Surrogate-model predictions

According to estimated HSE06, a tellurium-vacancy complex in diamond-cubic Ge [Fd-3m] has an Eb (> 0 is attractive) for Te_Ge^+2 + V_Ge^-4 ⇌ (Te_Ge–V_Ge)^-2 of 2.7 eV. At the ML-estimated HSE06 level, Ca on Si's site next to S on N's site in beta-Si3N4 [P63/m] shows an Eb (> 0 is attractive) for Ca_Si^-1 + S_N^+1 ⇌ (Ca_Si–S_N)^0 of 1.44 eV. According to estimated HSE06, Ga on Si's site next to P on Si's site in Si2N2O [Cmc21] has an Eb (> 0 is attractive) for Fermi energy at mid-gap of 1.02 eV. According to surrogate HSE06, a defect pair of an arsenic-site vacancy and an interstitial chlorine atom in zinc-blende GaAs [F-43m] has an Eb (> 0 is attractive) for V_As^+1 + Cl_i^+1 ⇌ (V_As–Cl_i)^+2 of 1.59 eV.